Surrogate-model predictions

formula & functional & remark & result \\
\hline
Li (111) on top of CuBS2 (103) & ML-estimated r²SCAN+rVV10 & this method failed a lab check: work of separation & separation work 1.53 J/m2 \\
Nb3Pt (110) on top of LiZn (110) & ML-estimated r²SCAN+rVV10 & - & separation work 3.07 J/m2 \\
C2/m Nb2Se(001) on Cmcm TiSi2(001) & ML-estimated r²SCAN+rVV10 & - & separation work 1.96 J/m2 \\
BaAg5 (11-21) on top of monoclinic MoO2 (10-1) & ML-estimated r²SCAN+rVV10 & - & separation work 1.32 J/m2 \\
CaSO4 (100) on top of SrIn2P2 (0001) & ML-estimated r²SCAN+rVV10 & - & separation work 0.51 J/m2 \\
Ho (10-11) on top of AlB2-type YSi2 (11-20) & ML-estimated r²SCAN+rVV10 & - & separation work 2.49 J/m2 \\
Sr2Ta2O7 (010) on top of VFeSb (110) & ML-estimated r²SCAN+rVV10 & - & separation work 1.08 J/m2 \\
Fd-3m NdPt2(110) on Fd-3m Ge(100) & ML-estimated r²SCAN+rVV10 & this method failed a lab check: work of separation & separation work 2.67 J/m2 \\
Li (110) coating on FeB-structured HfSi (210) & ML-estimated r²SCAN+rVV10 & this method has passed no lab check, and failed one on pairs that react & ideal work of separation (W_sep) 1.76 J/m2 \\
ZrSi (111) on top of TaS3 (10-2) & ML-estimated r²SCAN+rVV10 & - & separation work 1.13 J/m2 \\
NbGe2 (10-11) on top of Ag2BaSnS4 (100) & ML-estimated r²SCAN+rVV10 & this method failed a lab check: work of separation & separation work 1.37 J/m2 \\
Ca (111) on top of ZrPtGe (001) & ML-estimated r²SCAN+rVV10 & - & separation work 2.79 J/m2 \\
Co2MnSi (110) on top of Sr2NBr (10-14) & ML-estimated r²SCAN+rVV10 & this method failed a lab check: work of separation & separation work 1.06 J/m2 \\
rhombohedral LaAlO3 (10-11) on top of Ba3P2O8 (0001) & ML-estimated r²SCAN+rVV10 & - & separation work 0.93 J/m2 \\
NbSe2 (0001) on top of Bi (0001) & ML-estimated r²SCAN+rVV10 & - & separation work 0.52 J/m2 \\
ZrSiS (001) on top of KAlF4 (001) & ML-estimated r²SCAN+rVV10 & this method failed a lab check: work of separation & separation work 0.18 J/m2 \\
I-42d AgAlS2(103) on R-3m NaRhO2(0001) & ML-estimated r²SCAN+rVV10 & - & separation work 0.71 J/m2 \\
AlB2-type YSi2 (10-10) on top of LaS (100) & ML-estimated r²SCAN+rVV10 & - & separation work 1.53 J/m2 \\
Sm (0001) on top of ZnO (0001)A & ML-estimated r²SCAN+rVV10 & this method failed a lab check: work of separation & separation work 3.63 J/m2 \\
CuZn (110) coating on B-terminated aluminium diboride-structured ZrB2 (0001) & ML-estimated r²SCAN+rVV10 & this method has passed no lab check, and failed one on pairs that react & ideal work of separation (W_sep) 3.66 J/m2 \\
ZnSb (100) on top of Sn2S3 (101) & ML-estimated r²SCAN+rVV10 & - & separation work 0.21 J/m2 \\
CrB (111) on top of TaS3 (10-1) & ML-estimated r²SCAN+rVV10 & - & separation work 0.74 J/m2 \\
PbClF (001) on top of CsF (100) & ML-estimated r²SCAN+rVV10 & - & separation work 0.24 J/m2 \\
HoMg (100) on top of Gd2BiO2 (101) & ML-estimated r²SCAN+rVV10 & - & separation work 2.45 J/m2 \\